crystal & space group & theory & ε_2^inter(5 eV) \\
\hline
Zn3Au4InLa2 & No. 115 & ML-r²SCAN & 7.46 \\